Machine-learning estimates for real and hypothetical materials (not simulated directly)

At the ML-r²SCAN level, a neutral Cu vacancy in RuCuZn2 in Cmcm (Cu-rich) shows a formation enthalpy of 0.9 eV.

According to ML-r2SCAN+rVV10, Os(0001) deposited on B-type pentoxide-type Nb₂O₅(110) (remark: this method failed a lab check) has a work of separation of 1.4 J m-2.